Machine-learning estimates, not calculations

* α-Al2O3 (R-3c), interstitial C next to interstitial Co: ML-estimated HSE06 (remark: shallow levels aren't counted) transition level above valence band (+1/0) 4.68 eV
* polar orthorhombic HfO2 (Pca2_1, no. 29), Ag–Mg defect pair (Ag_Hf–Mg_Hf): ML-HSE06 (remark: shallow levels aren't counted) transition level above valence band (-4/-5) 2.36 eV
* InGaZnO4 (P2/m), As on O's site next to W on In's site, an ordered alloy: ML-predicted HSE06 (remark: shallow levels aren't counted) transition level above valence band (+6/+4) 0.53 eV
* 2H-MoS2, Cl–Sn defect pair (Cl_S–Sn_Mo): estimated HSE06 (remark: shallow levels aren't counted) transition level above valence band (0/-1) 0.16 eV
* β-Ga2O3 (C2/m, no. 12), Ca–Lu defect pair (Ca_Ga–Lu_Ga): ML-HSE06 (remark: shallow levels aren't counted) transition level above valence band (0/-1) 0.84 eV
* 3C-SiC, B–Cl defect pair (B_C–Cl_C): ML-estimated HSE06 (remark: shallow levels aren't counted) transition level above valence band (+2/+1) 1.78 eV
* cubic BN, Cl–S defect pair (Cl_N–S_N): estimated HSE06 (remark: shallow levels aren't counted) transition level above valence band (+3/+1) 4.1 eV
* argutite (GeO2), F–Y defect pair (F_O–Y_Ge): ML-estimated HSE06 (remark: shallow levels aren't counted) transition level above valence band (+1/0) 0.33 eV
* GaP, Mo–Sn defect pair (Mo_Ga–Sn_Ga): estimated HSE06 (remark: shallow levels aren't counted) transition level above valence band (+1/0) 1.41 eV
* MgO, Li–Te defect pair (Li_Mg–Te_O): estimated HSE06 (remark: shallow levels aren't counted) transition level above valence band (+5/+3) 0.27 eV
* wurtzite AlN (P63mc), C on Al's site next to O on N's site: ML-predicted HSE06 (remark: shallow levels aren't counted) transition level above valence band (+2/+1) 3.16 eV
* cubic Y2O3 (Ia-3), interstitial Fe next to interstitial H: ML-HSE06 (remark: shallow levels aren't counted) transition level above valence band (+4/+3) 0.88 eV